At the ML-r²SCAN shifted to the HSE06 gap level, SrPdWO$_6$ (#149) shows a direct absorption onset at α = 10 μm⁻¹ of 3.47 eV.
At the ML-r²SCAN+U shifted to the HSE06 gap level, NaCaCrF$_6$ (#166) shows a direct absorption onset at α = 10 μm⁻¹ of 8.42 eV.
At the ML-r²SCAN+rVV10 shifted to the HSE06 gap level, GeSb$_2$S$_4$ (#9) shows a direct absorption onset at α = 10 μm⁻¹ of 2.11 eV.
According to ML-r²SCAN shifted to the HSE06 gap, In$_2$Ga$_3$Se$_2$O$_5$ (#14) has a direct absorption onset at α = 10 μm⁻¹ of 2.57 eV.
At the ML-r²SCAN+U shifted to the HSE06 gap level, Ca$_6$Mn$_4$InFe$_2$S$_8$ (#6) shows a direct absorption onset at α = 10 μm⁻¹ of 1.96 eV.
At the ML-r²SCAN shifted to the HSE06 gap with spin–orbit coupling level, Tl$_2$PbI$_2$Se$_2$ (#139) shows a direct absorption onset at α = 10 μm⁻¹ of 1.83 eV.
According to ML-r²SCAN+U shifted to the HSE06 gap, In$_2$VO$_5$ (#63) has a direct absorption onset at α = 10 μm⁻¹ of 3.89 eV.
According to ML-r²SCAN+U+rVV10 shifted to the HSE06 gap, Ag$_3$Lu$_2$Br$_9$ (#194) has a direct absorption onset at α = 10 μm⁻¹ of 4.82 eV.
According to ML-r²SCAN shifted to the HSE06 gap, K$_2$Sc$_3$InSe$_6$ (#12) has a direct absorption onset at α = 10 μm⁻¹ of 2.42 eV.
According to ML-r²SCAN+U shifted to the HSE06 gap, Ca2MgF6 (P42/mnm) has a direct absorption onset at α = 10 μm⁻¹ of 10.00 eV.
According to ML-r²SCAN shifted to the HSE06 gap, BaGd$_2$CuSe$_5$ (#62) has a direct absorption onset at α = 10 μm⁻¹ of 1.74 eV.
At the ML-r²SCAN shifted to the HSE06 gap level, Nd2Eu2SeSO12 (No. 2) shows a direct absorption onset at α = 10 μm⁻¹ of 2.88 eV.
According to ML-r²SCAN shifted to the HSE06 gap, CuCdPtO4 (Imma) has a direct absorption onset at α = 10 μm⁻¹ of 3.29 eV.
At the ML-r²SCAN+rVV10 shifted to the HSE06 gap level, CuS$_6$Cl$_2$ (#2) shows a direct absorption onset at α = 10 μm⁻¹ of 2.03 eV.
According to ML-r²SCAN shifted to the HSE06 gap, Mg$_{10}$(AsO$_4$)$_6$Te (#147) has a direct absorption onset at α = 10 μm⁻¹ of 5.34 eV.
At the ML-r²SCAN shifted to the HSE06 gap level, LaMg3P3 (Pnma) shows a direct absorption onset at α = 10 μm⁻¹ of 2.43 eV.